Surrogate-model predictions

| compound | space group | case | theory | result |
|---|---|---|---|---|
| diamond cubic Si | Fd-3m | P at a site normally held by Si directly beside a single Ge atom replacing Si | ML-estimated HSE06 | binding energy of the +1 complex -0.01 eV |
| 4H-SiC | - | complex of substitutional Cl on the C sublattice and S at a C site | surrogate HSE06 | binding energy (positive if they attract) (Cl_C(-1) + S_C(0) → Cl_C–S_C(-1)) 0.51 eV |